About these data: all values are estimated by a machine-learned model of the named method and are neither calculated nor measured. Some random noise has been added.

The ML-HSE06 number for the defect-pair binding energy (all species neutral, positive for attraction) of a single Sc atom replacing Ge next to a single Zn interstitial in SiGe, ordered as zinc blende (the real alloy is random) is about 3.30 eV.
With exchange and correlation described by ML-HSE06, the total binding energy for a complex of one vacancy and one P and three In on adjoining lattice sites in Ge (Fd-3m) (remark: all defects neutral) is about 4.46 eV.
For the Zn_i defect immediately neighbouring an extra B atom between lattice sites in fluorite CeO2, the complex binding energy (sum of the two neutral formation energies minus that of the neutral pair) at the ML-HSE06 level of theory is -0.01 eV.
Going by ML-r2SCAN, the segregation energy (final minus initial energy as the dopant leaves the semiconductor interior for the best interface site) for C at an interstitial site at the junction of amorphous Ga0.9Al0.1O1.5 and Si(001) (remark: an idealized interface; a learned potential made the glass) should be about -1.16 eV.
Note that the ML-r2SCAN relaxed interfacial work of separation for C49-type TiSi2(001) covered first with a sheet density of 7.4e14 Si atoms per cm² and then with Sn(100) (remark: not checked against measurements) is about 0.7 J/m2.
Property: work of adhesion (energy per area to part the interface into relaxed surfaces, leaving the impurity where the energy is lower); system: the interface between Rh(111) and Ga2O3(010) (β-gallia structure) containing 7.3e14 C atoms per square centimetre (remark: this method failed a lab check: a work of adhesion's change between two substrates); ML-r2SCAN+rVV10 value: 1.9 J/m².
The dopant segregation energy that ML-r2SCAN assigns to an interstitial Cl atom at the interface that SiGe(110) forms with Gd3Si5 (remark: an idealized interface) is about -4.8 eV.
The interface segregation energy (referenced to the dopant inside the semiconductor, negative if the best interface site attracts it) obtained with ML-r2SCAN for one Al atom in place of a host Si atom where Nb4N5 meets Si(001) (remark: an idealized interface) is about -1.27 eV.
ML-r2SCAN puts the relaxed interfacial work of separation for Pb(111) on NbB(010) (CrB structure) with Zr at a dose of 1.1e15 cm^-2 between them (remark: not checked against measurements) at 2.54 J/m2.
ML-HSE06 predicts the neutral-pair binding energy (positive when the pair is more stable than its separate neutral parts) for the Sr-on-Si substitution adjacent to the Hf_i defect in SiGe (F-43m) to be 2.9 eV.
